crystal	space group	system	method	remark	(0/-) thermodynamic transition level above the valence band edge [eV]
Mn₂₁O₄₀	P1	Co_O defect	ML-HSE	further charges may be stable	1.56
Sc₂O₃	Ia-3	Sr_O defect	ML-HSE	further charges may be stable	4.90
Cs3RbNa2Sc2Br9F3	P-1	interstitial Sc	ML-r2SCAN+rVV10 with HSE06 band edges	further charges may be stable	4.78
YSbSe₃	P2₁/m	Sn_Sb defect	ML-r2SCAN+rVV10 with HSE06 band edges	further charges may be stable	0.29